# Approximate values from a learned model for materials that may not exist

Formula, Space group, Case, Method, Remark, Result
Na₂ZrTe₃, #12, "antisite Zr on the Te sublattice, in the growth that favours it most", ML-r²SCAN+rVV10 with HSE06 band edges, further charges may be stable, formation energy with Fermi level in mid gap 2.38 eV
BaSnO₃/SrZrO₃ (substrate: LaInO₃(001)), -, -, an ML model of a dielectric-dependent hybrid with spin–orbit coupling, this method failed a lab check, hole barrier from the first layer into the second -0.03 eV
Ta₂Ni₃O₈ (041), #55, from the bulk band edges, ML-HSE06, -, ionization potential 7.54 eV
Zn₂TiMoN₄, #186, -, ML-r²SCANh, -, estimated band gap 0.74 eV
NbTcO₄ (112), #109, -, an ML model of the study of adsorption in HSE06 (starting from r²SCAN's structures), -, adsorption energy of H by HSE06 -1.00 eV
largely disordered Y₃Pt/amorphous HfO₂ interface, -, -, ML-r²SCAN, a learned potential made the glass, unrelaxed work of separation 4.05 J/m²
Pb(111) on TiO2(110) (rutile structure), -, -, ML-r²SCAN+rVV10 with HSE06 band edges, -, electron barrier 0.52 eV
amorphous Zr₀.₉La₀.₁O₁.₄₂N₀.₃₅–1L MoSe₂ interface, -, -, ML-r²SCAN with hybrid band edges, a learned potential made the glass; this method failed a lab check, electron barrier 1.63 eV
a-Al-Si-Ta-O (cation ratio Al:Si:Ta = 42:30:28), -, -, ML-r²SCAN, a learned potential made the glass, formation energy -2.99 eV/atom
GaN (0001)–V₂H interface, -, -, ML-r²SCAN with HSE06 band edges, this method failed a lab check, electron barrier 0.67 eV
VS₂/1L PtTe₂ junction, -, -, ML-r²SCAN+rVV10 with HSE06 band edges, this method failed a lab check, electron barrier 0.91 eV
Tl3Pb2USe6, C2/m, -, ML-r²SCAN+rVV10, -, mean electron mass 6.3 electron masses
Be₂₀PoS₁₉, #82, "neutral vacancy on the S sublattice, S-rich", ML-r²SCAN+rVV10, -, defect formation energy 5.08 eV
C₁₅H₁₆N₂O₃, #2, -, "ML-r²SCAN, with HSE06's ε∞", -, static permittivity 3.98
Ta5Si3 on AlN(000-1), -, -, ML-r²SCAN with HSE06 band edges, this method failed a lab check, electron barrier 2.42 eV
Ba₆MgMo₃O₁₄, #1, -, ML-r²SCAN+U, -, hole mass 6.9 m_e
Ba₄LuSbO₈, #62, -, ML-r²SCAN, -, hole mass 4.0 m_e
Lu₃BiSb₂ (101̄0), #164, -, ML-r²SCAN, -, surface energy 1.16 J/m²
CdSrTa₂O₇, #71, "Cd/Sr site exchange, charge: 0", ML-r²SCAN, -, energy to exchange two nearby atoms 1.10 eV
Al4GaSnC2, Immm, -, ML-r²SCAN, -, plasma frequency 5.64 eV
LiSrMoF₆, #163, -, ML-r²SCAN+U, -, mean electron mass 0.83 electron masses
Ba5Si2N6, P212121, K on Ba's site, ML-DD-RSH-CAM, further charges may be stable, transition level above valence band (0/-1) 0.82 eV
Ca₂SnS₄ (102), #82, -, ML-r²SCAN, -, ionization potential 5.74 eV
In₀.₂₅Al₀.₇₅P/Ge (substrate: In₀.₄₃₇₅Al₀.₅₆₂₅As₀.₄₃₇₅P₀.₅₆₂₅(110)), -, -, ML-HSE06 with spin–orbit coupling, this method failed a lab check, electron barrier from the first layer into the second -0.16 eV